ML-r2SCAN+rVV10 predicts that cubic CaS(100) on a rhombohedral Sb(0001) substrate (remark: this method failed a lab check) has an ideal work of separation of 0.37 J/m^2.

an ML model of the study of adsorption in HSE06 (starting from r2SCAN+rVV10's structures) gives a (001) slab of Y₁₀S₁₉ (P4₂/n, No. 86) an O adsorption energy (HSE06) of 1.17 eV.

ML-r2SCAN+rVV10 gives bilayer TaPd₂Te₃ (remark: this method failed a lab check) a W_sep of 0.367 J/m^2.

ML-r²SCAN predicts that the crystalline Tc–amorphous HfSiO₄ interface, interfacial oxygen 2 nm⁻² (remark: a learned potential made the glass; this method failed a lab check) has an effective work function of 4.67 eV.

ML-r2SCAN with HSE06 band edges gives a molybdenum-on-lanthanum antisite defect in LaMoS₃ (R-3, No. 148) (under the most favorable growth conditions for the defect) (remark: further charges may be stable) a defect formation energy E^f for a mid-gap Fermi level of 1.23 eV.

ML-r2SCAN+rVV10 gives Y4SbTe2O (P2/m) a plasma frequency of 2.71 eV.

ML-HSE06 with spin–orbit coupling predicts that the AlAs/In₀.₁₈₇₅Ga₀.₈₁₂₅As₀.₂₅Sb₀.₇₅ interface, coherently strained to (001)-oriented InP (remark: this method failed a lab check) has a valence band offset of AlAs with respect to In₀.₁₈₇₅Ga₀.₈₁₂₅As₀.₂₅Sb₀.₇₅ of -1.16 eV.

ML-r²SCAN gives Y₂MgSe (Cmcm, No. 63) a bulk modulus of 58 GPa.

ML-PBEsol with spin–orbit coupling predicts that Sc2Sb (Amm2) has a bulk resistivity at room temperature of 68 uOhm cm.

ML-r2SCAN+rVV10 gives amorphous Hf55Si23Ni17Zr5 oxide (remark: a learned potential made the glass) a Young modulus of 120 GPa.

ML-r2SCAN with hybrid band edges gives a film of amorphous P₂O₅ on 1L-MoTe₂ (remark: a learned potential made the glass; this method failed a lab check) a ΔEc (P₂O₅ relative to MoTe₂) of 1.96 eV.

ML-r2SCAN+rVV10 with HSE06 band edges gives P6222 NbSi2(10-11) on Pm-3m SrZrO3(100) (remark: this method failed a lab check) a Schottky barrier to the conduction band of 1.56 eV.

an ML model of the study of adsorption in HSE06+D4 (starting from r2SCAN's structures) gives a (001) slab of V₃Ag (Pmmn, No. 59) a HSE06-D4 adsorption energy of CO of -1.77 eV.

ML-r2SCAN+rVV10 with HSE06 band edges gives a bct In(101)/chalcopyrite-type ZnSnSb₂(100) Schottky contact (remark: this method failed a lab check) a Schottky barrier to the conduction band of 0.34 eV.

ML-DD-RSH-CAM gives N vacancy in Si3N4 (Fd-3m) (remark: further charges may be stable) a (+/0) level relative to the valence band maximum of 4.43 eV.

ML-r²SCAN predicts that amorphous Mo₆₄Pd₃₆ (at.%) (remark: a learned potential made the glass) has a formation energy per atom of 0.24 eV per atom.

ML-HSE predicts that amorphous As₁₉Sb₁₆Te₃₇Se₂₈ (at.%) (remark: a learned potential made the glass) has a predicted bandgap without tail states of 1.47 eV.

an ML model of a learned potential predicts that amorphous Si37Y36Al27 oxynitride with 35% N has a density (d) of 3.85 g/cm³.

ML-HSE06, on the structure from r2SCAN predicts that CsH₂PO₄ (I-42m, No. 121) has a high-frequency dielectric constant (HSE06) of 2.25.

ML-r2SCAN+rVV10 gives ScRhS₃ (P2/c, No. 13) a predicted VBM–CBM gap of 0.84 eV.

ML-r2SCAN+rVV10 with HSE06 band edges gives the cubic TiPtGe(100)/cubic Ar(100) heterointerface a valence band offset of TiPtGe with respect to Ar of 6.30 eV.

ML-r2SCAN+rVV10 and HSE06 gives MgCdIn₂Ga₂S₈ (I-4, No. 82) a low-frequency dielectric constant of 8.3.

ML-r2SCAN+rVV10 with HSE06 band edges predicts that 1L-SnO contacted by Rh(111) (remark: this method failed a lab check) has a Schottky barrier to the conduction band of 1.81 eV.

ML-r²SCAN gives Ir₄ZnIn₃ (P4/mmm, No. 123) a formation energy per atom of -0.19 eV per atom.